{"formula": "BLa₃", "sg": "#194", "case": "neutral vacancy on the boron sublattice (V_B), boron chemical potential at its upper limit", "xc": "ML-r²SCAN", "E_form [eV]": 0.70}
{"formula": "PSb₃Si₂Zn₂(010) surface", "sg": "#5", "xc": "ML-r²SCAN", "surface energy σ [J/m^2]": 0.67}